Neither calculated nor measured, every value below is a machine-learned model's estimate of what the named method would find. Some random noise has been added.

With the ML-estimated r2SCAN+rVV10 functional, the relaxed work of separation (impurity left on the energetically preferred surface) for the Ru(0001)-on-MgO(110) (rock salt structure) interface carrying a sheet density of 1.0e15 N atoms per cm² (remark: this method failed a lab check: a work of adhesion's change between two substrates) works out to 1.2 J/m2.
The ML-estimated HSE06 result for the interstitial trapping energy (energy before capture minus energy after, neutral charge states throughout) of the defect in Si made by adding a single Pt interstitial to a cluster of two Ga substituted next to a vacancy is about 4.3 eV.
With exchange and correlation described by ML-estimated r2SCAN, the best-site segregation energy (interface minus semiconductor interior) for an interface between Li and Si(111) containing Na at an interstitial site (remark: an idealized interface) is about -1.42 eV.
This section concerns an extra Pd atom between lattice sites at the interface between Nb5Si3 and SiGe(001) (remark: an idealized interface), whose segregation energy (dopant energy at the best interface site minus that inside the semiconductor) in ML-estimated r2SCAN is -1.75 eV.
System: substitutional O on the N site immediately neighbouring the vanadium-on-B substitution in bulk hexagonal BN; functional: ML-estimated HSE06; pair dissociation energy (energy needed to split the neutral pair into isolated neutral defects): 2.5 eV.
We consider an extra O atom between lattice sites next to the Ni_Zn substitutional defect in ZnS (F-43m), for which the ML-estimated HSE06 complex binding energy (sum of the two neutral formation energies minus that of the neutral pair) is about 2.85 eV.
Going by ML-estimated r2SCAN, the bulk-to-interface transfer energy (dopant energy at the best interface site minus that in the semiconductor) for an extra Ni atom between lattice sites at the interface between TiGe2 (C54) and SiGe(001) (remark: an idealized interface) should be -1.55 eV.
The separation energy per unit area (after relaxation, impurity kept on the side that minimizes the energy) obtained with ML-estimated r2SCAN+rVV10 for the Rh(111)/β-YF3-type YF3(010) junction incorporating 13.6 H atoms per square nanometre (remark: this method failed a lab check: a work of adhesion's change between two substrates) is 0.3 J/m2.
What does ML-estimated HSE06 give for the pair dissociation energy (energy needed to split the neutral pair into isolated neutral defects) of an interstitial Cu atom and the Sb_Hf substitutional defect in adjacent positions in the HfSiO4 (I41/amd) lattice? 1.5 eV.
Evaluating the segregation energy (negative when the best interface site is more stable than a site inside the semiconductor) for substitutional Sn at the buried interface of amorphous Zr0.9Al0.1O1.95-covered Si(001) (remark: an idealized interface; a learned potential made the glass) with ML-estimated r2SCAN gives -0.2 eV.
With the ML-estimated r2SCAN functional, the interfacial segregation energy for S at an interstitial site located at the Ge(001)/W boundary (remark: an idealized interface) works out to about -2.1 eV.
Result for zinc-blende InP containing Hf substituting for In and N occupying one P site as nearest neighbours, ML-estimated HSE06 level, neutral-pair binding energy (positive when the pair is more stable than its separate neutral parts): 1.3 eV.
Checked the ML-estimated r2SCAN segregation energy (energy change on moving the dopant from inside the semiconductor to its most stable interface site) for a substitutional Bi atom at the buried interface of Ir (fcc)-covered Si(001) (remark: an idealized interface) and got -1.7 eV.
The predicted interstitial detachment energy (cost of moving the added interstitial far from the cluster, all species neutral) for a dopant-vacancy complex of composition Al4V in Si with an interstitial Na atom attached, using ML-estimated HSE06, is about 0.87 eV.
The ML-estimated HSE06 value of the defect-defect binding energy for an extra N atom between lattice sites directly beside substitutional Si on the O site in rutile GeO2 (remark: all defects neutral) is 6.3 eV.
Using ML-estimated HSE06, we find that the defect-defect binding energy for one Nb atom in an interstitial position and one Cr atom in place of a host Ga atom side by side in GaP (F-43m) (remark: all defects neutral) is 2.2 eV.
Here the segregation energy (dopant energy at the best interface site minus that inside the semiconductor) for interstitial Cl in the interfacial region of amorphous Al2Ti2O7/Si(001) (remark: an idealized interface; a learned potential made the glass) is given by ML-estimated r2SCAN as -4.47 eV.
